These calculated values have been blurred a little, so none is exact

Compound & Space group & System & Theory & Remark & Result \\
\hline
HfO2 & Pca21 & Hf vacancy adjacent to the O monovacancy & approximate HSE06 & v_Hf–v_O(-4) may not be converged & ε(-3/-4) referenced to the valence band edge 4.83 eV \\
α-quartz SiO2 & - & Ga_Si substitution next to interstitial hydrogen & approximate HSE06 & - & +1/0 level, VBM-referenced 0.5 eV \\
monoclinic ZrO2 & - & Cl_O-V_O complex & approximate HSE06 & - & location of ε(-1/-2) above the valence band edge 5.02 eV \\
alpha-Al2O3 & - & C occupying one O site directly beside the La_Al substitutional defect & approximate HSE06 & the host may rearrange around C_O–La_Al(+2) & ε(+2/0) above the valence band maximum 3.58 eV \\
HfZrO4 & Pc & La on Zr's site next to La on Zr's site, an ordered alloy & approximate HSE06 & La_Zr–La_Zr(+1) has rearranged away from the named sites; the host may rearrange around La_Zr–La_Zr(+1); a lower state of La_Zr–La_Zr(+1) may be missing; La_Zr–La_Zr(0) has rearranged away from the named sites; the host may rearrange around La_Zr–La_Zr(0) & +1/0 level relative to the VBM 0.1 eV \\
crystalline InGaZnO4, with Ga and Zn ordered in rows & - & complex of the V_Ga defect and a single O vacancy at nearest-neighbour separation & approximate HSE06 & the host may rearrange around v_Ga–v_O(+2); a lower state of v_Ga–v_O(+2) may be missing & +2/0 ionization level above the VBM 0.63 eV \\
wurtzite GaN & - & cadmium replacing a gallium atom next to a gallium atom at an interstitial site & approximate HSE06 & - & transition level above valence band (+2/0) 2.83 eV \\
CuAu-type InGaAs2 & - & Zn on Ga's site next to a vacancy of Ga, an ordered alloy & approximate HSE06 & Zn_Ga–v_Ga(-1) can rearrange into a lower defect; Zn_Ga–v_Ga(-2) is lower with its parts further apart; the host may rearrange around Zn_Ga–v_Ga(-2); Zn_Ga–v_Ga can rearrange into a lower defect & transition level above valence band (-1/-2) 0.28 eV \\
4H-SiC & - & nearest-neighbor pair of interstitial carbon and phosphorus on the carbon site & approximate HSE06 & P_C–C_i(0) is lower with its parts further apart & ε(+1/0) above the valence band maximum 2.05 eV \\
cassiterite (SnO2) & - & interstitial H beside N substituting for O & approximate HSE06 & N_O–H_i(+5) may not be converged; the host may rearrange around N_O–H_i(+5) & transition level for +5/+2 relative to the VBM -0.22 eV \\
rhombohedral LaAlO3 & - & H_i defect next to substitutional Ca on the La site & approximate HSE06 & - & location of ε(0/-2) above the valence band edge 4.91 eV \\
zinc-blende GaAs & - & Ga at a site normally held by As adjacent to the In_Ga substitutional defect & approximate HSE06 & - & position of the -1/-2 level above the VBM 1.45 eV \\
β-Ga2O3 & - & C at a site normally held by O next to the Sn_Ga substitutional defect & approximate HSE06 & C_O–Sn_Ga(+5) may not be converged & ε(+5/+1) − E_V 1.97 eV \\
C & Fd-3m & C_i defect and P substituting for C on neighbouring sites & approximate HSE06 & P_C–C_i(+1) is lower with its parts further apart & +2/+1 level, VBM-referenced 0.14 eV \\
B1 MgO & - & single H interstitial and Ti occupying one Mg site side by side & approximate HSE06 & - & thermodynamic +3/+2 level above the valence band 2.91 eV \\
h-BN & P63/mmc & carbon atom occupying a boron site next to oxygen on the nitrogen site & approximate HSE06 & - & transition level above valence band (+1/0) 2.29 eV \\
C-type Sc2O3 & - & N on the O site beside a Mg atom occupying a Sc site & approximate HSE06 & Mg_Sc–N_O(+4) can rearrange into a lower defect; the host may rearrange around Mg_Sc–N_O(+4) & transition level above valence band (+4/+3) 0.57 eV \\
β-Si3N4 & - & nearest-neighbor pair of substitutional silicon on the nitrogen sublattice and silicon on the nitrogen site & approximate HSE06 & - & transition level above valence band (+2/0) 1.23 eV \\